Machine-learning estimates, not calculations

{"compound": "orthorhombic BiTi8O7(010) on a rhombohedral NaTmS2(10-14) substrate", "method": "ML-predicted r2SCAN+rVV10", "remark": "this method failed a lab check: work of separation", "work of separation [J/m²]": 1.11}